amorphous Fe50La30Si12Ti8 oxide | ML-r2SCAN+rVV10 (remark: a learned potential made the glass) | elastic modulus (E) 85 GPa